1. Zn0.6875Cd0.3125Se/Zn0.8125Cd0.1875Se0.5625Te0.4375, pseudomorphic on Si0.75Ge0.25(001): ML-HSE06 + spin-orbit coupling (remark: this method failed a lab check) band offset CBM(Zn0.8125Cd0.1875Se0.5625Te0.4375) − CBM(Zn0.6875Cd0.3125Se) 0.38 eV
2. Al0.25Ga0.75As0.375P0.625/In0.1875Ga0.8125As on AlAs0.875Sb0.125(001): ML-HSE06 + spin-orbit coupling (remark: this method failed a lab check) band offset CBM(In0.1875Ga0.8125As) − CBM(Al0.25Ga0.75As0.375P0.625) -0.37 eV
3. In0.3125Al0.6875P/In0.5Ga0.5P, pseudomorphic on GaAs(110): ML-HSE06 + spin-orbit coupling (remark: this method failed a lab check) band offset CBM(In0.5Ga0.5P) − CBM(In0.3125Al0.6875P) 0.10 eV
4. In0.6875Ga0.3125As/In0.5Ga0.5P, pseudomorphic on InP(001): ML-HSE06 + spin-orbit coupling (remark: this method failed a lab check) band offset CBM(In0.5Ga0.5P) − CBM(In0.6875Ga0.3125As) 0.61 eV
5. In0.875Ga0.125As/In0.1875Al0.8125As0.6875Sb0.3125 on InP(001): ML-HSE06 + spin-orbit coupling (remark: this method failed a lab check) band offset CBM(In0.1875Al0.8125As0.6875Sb0.3125) − CBM(In0.875Ga0.125As) 1.11 eV
6. Si0.84375Ge0.15625/Si0.96875Sn0.03125, pseudomorphic on ZnSe(110): ML-HSE06 + spin-orbit coupling (remark: this method failed a lab check) band offset CBM(Si0.96875Sn0.03125) − CBM(Si0.84375Ge0.15625) -0.03 eV
7. In0.0625Al0.9375As/Si0.65625Ge0.34375, pseudomorphic on GaAs(110): ML-HSE06 + spin-orbit coupling (remark: this method failed a lab check) band offset CBM(Si0.65625Ge0.34375) − CBM(In0.0625Al0.9375As) -0.26 eV
8. Ge/Si0.3125Ge0.6875, pseudomorphic on GaAs(001): ML-HSE06 + spin-orbit coupling (remark: this method failed a lab check) band offset CBM(Si0.3125Ge0.6875) − CBM(Ge) -0.08 eV
9. In0.625Al0.375As0.9375P0.0625/In0.4375Ga0.5625As0.8125P0.1875 on In0.5Al0.5As(001): ML-HSE06 + spin-orbit coupling (remark: this method failed a lab check) band offset CBM(In0.4375Ga0.5625As0.8125P0.1875) − CBM(In0.625Al0.375As0.9375P0.0625) -0.26 eV
10. In0.4375Al0.375Ga0.1875As0.875Sb0.125/Zn0.8125Mg0.1875Se0.8125Te0.1875, pseudomorphic on GaAs(001): ML-HSE06 + spin-orbit coupling (remark: this method failed a lab check) band offset CBM(Zn0.8125Mg0.1875Se0.8125Te0.1875) − CBM(In0.4375Al0.375Ga0.1875As0.875Sb0.125) 0.16 eV
11. InAs/CdSe, pseudomorphic on InAs(001): ML-HSE06 + spin-orbit coupling (remark: this method failed a lab check) band offset CBM(CdSe) − CBM(InAs) 0.29 eV
12. InAs/In0.1875Al0.8125As0.5625Sb0.4375, pseudomorphic on Si0.25Ge0.75(001): ML-HSE06 + spin-orbit coupling (remark: this method failed a lab check) band offset CBM(In0.1875Al0.8125As0.5625Sb0.4375) − CBM(InAs) 0.71 eV
13. Zn0.625Cd0.375Se/GaAs0.25P0.75, pseudomorphic on GaP(001): ML-HSE06 + spin-orbit coupling (remark: this method failed a lab check) band offset CBM(GaAs0.25P0.75) − CBM(Zn0.625Cd0.375Se) 0.49 eV
14. In0.6875Ga0.3125As/Al0.5Ga0.5As0.125Sb0.875, pseudomorphic on InAs(001): ML-HSE06 + spin-orbit coupling (remark: this method failed a lab check) band offset CBM(Al0.5Ga0.5As0.125Sb0.875) − CBM(In0.6875Ga0.3125As) 1.25 eV
15. In0.0625Al0.625Ga0.3125Sb/In0.6875Al0.3125As0.375Sb0.625 on InSb(001): ML-HSE06 + spin-orbit coupling (remark: this method failed a lab check) band offset CBM(In0.6875Al0.3125As0.375Sb0.625) − CBM(In0.0625Al0.625Ga0.3125Sb) -0.56 eV
16. GaAs0.875P0.125/AlAs0.9375Sb0.0625 on GaSb(001): ML-HSE06 + spin-orbit coupling (remark: this method failed a lab check) band offset CBM(AlAs0.9375Sb0.0625) − CBM(GaAs0.875P0.125) 0.56 eV
17. In0.8125Ga0.1875As0.3125P0.6875/Al0.6875Ga0.3125As, pseudomorphic on InP(001): ML-HSE06 + spin-orbit coupling (remark: this method failed a lab check) band offset CBM(Al0.6875Ga0.3125As) − CBM(In0.8125Ga0.1875As0.3125P0.6875) 0.54 eV
18. AlAs0.4375Sb0.5625/MgS0.0625Se0.9375 on InP(001): ML-HSE06 + spin-orbit coupling (remark: this method failed a lab check) band offset CBM(MgS0.0625Se0.9375) − CBM(AlAs0.4375Sb0.5625) -0.12 eV
19. Ge/Si0.3125Ge0.65625Sn0.03125, pseudomorphic on Ge0.9Sn0.1(001): ML-HSE06 + spin-orbit coupling (remark: this method failed a lab check) band offset CBM(Si0.3125Ge0.65625Sn0.03125) − CBM(Ge) -0.07 eV
20. InSb/GaSb, pseudomorphic on GaSb(001): ML-HSE06 + spin-orbit coupling (remark: this method failed a lab check) band offset CBM(GaSb) − CBM(InSb) 0.15 eV
21. In0.125Ga0.875Sb/In0.875Al0.125As0.625P0.375, pseudomorphic on GaSb(110): ML-HSE06 + spin-orbit coupling (remark: this method failed a lab check) band offset CBM(In0.875Al0.125As0.625P0.375) − CBM(In0.125Ga0.875Sb) -0.68 eV
22. In0.0625Ga0.9375As/InAs0.875Sb0.125, pseudomorphic on InAs(001): ML-HSE06 + spin-orbit coupling (remark: this method failed a lab check) band offset CBM(InAs0.875Sb0.125) − CBM(In0.0625Ga0.9375As) -0.14 eV
23. In0.1875Al0.3125Ga0.5As0.375P0.625/GaAs0.125P0.875, pseudomorphic on GaAs(001): ML-HSE06 + spin-orbit coupling (remark: this method failed a lab check) band offset CBM(GaAs0.125P0.875) − CBM(In0.1875Al0.3125Ga0.5As0.375P0.625) -0.17 eV
24. In0.375Ga0.625As0.0625Sb0.9375/Si0.25Ge0.75 on GaAs(110): ML-HSE06 + spin-orbit coupling (remark: this method failed a lab check) band offset CBM(Si0.25Ge0.75) − CBM(In0.375Ga0.625As0.0625Sb0.9375) 0.30 eV
25. ZnTe/In0.5625Ga0.4375As, pseudomorphic on Zn0.375Cd0.625Se(001): ML-HSE06 + spin-orbit coupling (remark: this method failed a lab check) band offset CBM(In0.5625Ga0.4375As) − CBM(ZnTe) -1.44 eV
26. In0.4375Al0.4375Ga0.125As0.25P0.75/Al0.5Ga0.5As0.625Sb0.375, pseudomorphic on InAs0.75P0.25(110): ML-HSE06 + spin-orbit coupling (remark: this method failed a lab check) band offset CBM(Al0.5Ga0.5As0.625Sb0.375) − CBM(In0.4375Al0.4375Ga0.125As0.25P0.75) 0.21 eV
27. GaSb/Al0.4375Ga0.5625Sb, pseudomorphic on GaAs(001): ML-HSE06 + spin-orbit coupling (remark: this method failed a lab check) band offset CBM(Al0.4375Ga0.5625Sb) − CBM(GaSb) -0.13 eV
28. InAs/In0.25Al0.1875Ga0.5625As0.25Sb0.75, pseudomorphic on In0.6875Al0.3125As(001): ML-HSE06 + spin-orbit coupling (remark: this method failed a lab check) band offset CBM(In0.25Al0.1875Ga0.5625As0.25Sb0.75) − CBM(InAs) 0.86 eV
29. Hg0.625Mg0.375Te/CdSe0.375Te0.625 on CdTe(001): ML-HSE06 + spin-orbit coupling (remark: this method failed a lab check) band offset CBM(CdSe0.375Te0.625) − CBM(Hg0.625Mg0.375Te) 0.12 eV
30. GaSb/In0.75Al0.25As, pseudomorphic on Al0.875Ga0.125Sb(110): ML-HSE06 + spin-orbit coupling (remark: this method failed a lab check) band offset CBM(In0.75Al0.25As) − CBM(GaSb) -0.70 eV
31. In0.0625Ga0.9375As0.0625Sb0.9375/Al0.625Ga0.375As0.6875Sb0.3125, pseudomorphic on Al0.125Ga0.875Sb(001): ML-HSE06 + spin-orbit coupling (remark: this method failed a lab check) band offset CBM(Al0.625Ga0.375As0.6875Sb0.3125) − CBM(In0.0625Ga0.9375As0.0625Sb0.9375) 0.15 eV
32. Al0.6875Ga0.3125As/In0.25Ga0.75As on AlP0.75Sb0.25(110): ML-HSE06 + spin-orbit coupling (remark: this method failed a lab check) band offset CBM(In0.25Ga0.75As) − CBM(Al0.6875Ga0.3125As) -0.40 eV